Ce substituting for Ge in BaGeTeO6 (P312, No. 149) was studied in ML-r²SCAN with HSE06 band edges (remark: further charges may be stable), where its transition level above valence band (0/-1) equals 4.30 eV. Within ML-r²SCAN with HSE06 band edges, selenium on the yttrium site (SeY) in AgYSe₂ (I4̄2d) (remark: further charges may be stable) is found to have a transition level above valence band (0/-1) of 0.87 eV. Within ML-r²SCAN+rVV10 with HSE06 band edges, magnesium on the selenium site (Mg_Se) in BaVSe₄ (P1̄) (remark: further charges may be stable) is found to have a transition level above valence band (0/-1) of 1.15 eV. Lithium on the barium site (LiBa) in BaHf₂O₅ (C2/m) was studied in ML-r²SCAN with HSE06 band edges (remark: further charges may be stable), where its transition level above valence band (0/-1) equals 1.07 eV. Magnesium on the manganese site (MgMn) in CuMg₂MnS₄ (Pmn2₁) was studied in ML-r²SCAN with HSE06 band edges (remark: further charges may be stable), where its transition level above valence band (0/-1) equals 2.40 eV. An indium vacancy defect (VIn) in LaZnInSe₃ (Pnma) was studied in ML-r²SCAN with HSE06 band edges (remark: further charges may be stable), where its transition level above valence band (0/-1) equals 0.10 eV. Within ML-DD-RSH-CAM, an oxygen vacancy defect (VO) in MnSi₆ON₈ (Imm2) (remark: further charges may be stable) is found to have a transition level above valence band (0/-1) of 4.83 eV. Within ML-r²SCAN with HSE06 band edges, calcium on the indium site (CaIn) in CuIn₂AsS₂ (I4̄m2) (remark: further charges may be stable) is found to have a transition level above valence band (0/-1) of 0.03 eV. Nitrogen on the selenium site (NSe) in CsAs₂Se₃ (Pnma) was studied in ML-r²SCAN+rVV10 with HSE06 band edges (remark: further charges may be stable), where its transition level above valence band (0/-1) equals 0.63 eV. Chlorine on the oxygen site (ClO) in CuInO₂ (P6₃/mmc) was studied in ML-r²SCAN with HSE06 band edges (remark: further charges may be stable), where its transition level above valence band (0/-1) equals 1.77 eV. Within ML-r²SCAN with HSE06 band edges, silicon on the aluminum site (SiAl) in AgZn₂AlS₄ (I4̄2m) (remark: further charges may be stable) is found to have a transition level above valence band (0/-1) of 2.96 eV. Within ML-r²SCAN+rVV10 with HSE06 band edges, lead on the bismuth site (PbBi) in Bi₄In₂S₉ (P3̄c1) (remark: further charges may be stable) is found to have a transition level above valence band (0/-1) of 0.04 eV. Within ML-r²SCAN with HSE06 band edges, arsenic on the oxygen site (AsO) in Mg₂ZnO₃ (Cmc2₁) (remark: further charges may be stable) is found to have a transition level above valence band (0/-1) of 3.04 eV. Within ML-r²SCAN with HSE06 band edges, chromium on the arsenic site (CrAs) in As₂O₅ (P4₁2₁2) (remark: further charges may be stable) is found to have a transition level above valence band (0/-1) of 3.02 eV. Tin on the lutetium site (SnLu) in TlLuTe₂ (R3̄m) was studied in ML-HSE (remark: further charges may be stable), where its transition level above valence band (0/-1) equals 0.02 eV. Niobium on the zirconium site (NbZr) in cubic ZrOS was studied in ML-r²SCAN with HSE06 band edges (remark: further charges may be stable), where its transition level above valence band (0/-1) equals 2.65 eV.